Approximate values: calculated results with some random noise added.

The short answer is that the approximate HSE06 + spin-orbit coupling hole barrier from the first layer into the second for In0.0625Ga0.9375As/In0.8125Al0.1875As0.0625P0.9375 on In0.0625Ga0.9375As(001) is 0.61 eV.
Q: What is the approximate dielectric-dependent hybrid + spin-orbit coupling hole barrier from the first layer into the second for a bismuth scandate/strontium hafnate heterostructure (substrate: SrHfO3(001))? A: 1.0 eV.
The approximate HSE06 + spin-orbit coupling hole barrier from the first layer into the second for Si0.9375Sn0.0625/Si0.78125Ge0.21875 on Si0.75Ge0.25(110) is 0.0 eV.
We report the approximate HSE06 + spin-orbit coupling hole barrier from the first layer into the second for an indium phosphide/Al0.1875In0.8125As heterostructure (substrate: InP(110)) as -0.7 eV.
The hole barrier from the first layer into the second for a Ga0.4375Al0.5625N/Ga0.8125Al0.1875N heterostructure (substrate: GaN(0001)) (remark: this method failed a lab check: barrier for holes), according to approximate HSE06 + spin-orbit coupling, is -0.17 eV.
Note that the approximate HSE06 + spin-orbit coupling hole barrier from the first layer into the second for a gallium phosphide/AlP0.75As0.25 heterostructure (substrate: GaP(110)) is about 0.37 eV.
Note that the approximate HSE06 + spin-orbit coupling hole barrier from the first layer into the second for a cadmium selenide/CdS0.375Se0.375Te0.25 heterostructure (substrate: GaSb(001)) is about -0.31 eV.
The value we adopt for the approximate HSE06 + spin-orbit coupling hole barrier from the first layer into the second of an Al0.375In0.625P/indium phosphide heterostructure (substrate: InP(110)) is about -0.12 eV.
The value we adopt for the approximate HSE06 + spin-orbit coupling hole barrier from the first layer into the second of GaP/In0.0625Ga0.9375As0.25P0.75 on GaP(110) is about -0.30 eV.
In this work, the hole barrier from the first layer into the second for a Ge0.25Si0.75/Ge0.5Si0.5 heterostructure (substrate: Si0.5Ge0.5(001)) at the approximate HSE06 + spin-orbit coupling level is about -0.21 eV.
For the hole barrier from the first layer into the second of Ge/Zn0.1875Mg0.8125S on Ge(110), approximate HSE06 + spin-orbit coupling yields 3.0 eV.
When an aluminum antimonide/GaSb0.9375As0.0625 heterostructure (substrate: GaSb(001)) is treated with approximate HSE06 + spin-orbit coupling, the hole barrier from the first layer into the second is -0.64 eV.
For a Mg0.875Zn0.125S/ZnSe0.25S0.75 heterostructure (substrate: Zn0.125Mg0.875S(001)), we find the approximate HSE06 + spin-orbit coupling hole barrier from the first layer into the second to be -1.3 eV.
System: a strontium stannate/Na0.5K0.5NbO3 heterostructure (substrate: K0.5Na0.5NbO3(001)); functional: approximate dielectric-dependent hybrid + spin-orbit coupling; hole barrier from the first layer into the second: -0.63 eV.
Evaluating the hole barrier from the first layer into the second for an Al0.875Ga0.125As0.6875P0.3125/gallium arsenide heterostructure (substrate: GaAs(001)) with approximate HSE06 + spin-orbit coupling gives about -0.59 eV.
With the approximate HSE06 + spin-orbit coupling functional, the hole barrier from the first layer into the second for an In0.3125Ga0.6875As0.4375Sb0.5625/indium arsenide heterostructure (substrate: GaSb(001)) works out to about 0.4 eV.
When a magnesium sulfide/ZnS0.3125Se0.4375Te0.25 heterostructure (substrate: GaAs(110)) is treated with approximate HSE06 + spin-orbit coupling, the hole barrier from the first layer into the second is about -1.9 eV.
